Mn1 Si2 Zr6 (space group P-62m); ML-r2SCAN; resistivity times mean free path along best axis: 13.8 ×10⁻¹⁶ Ω m²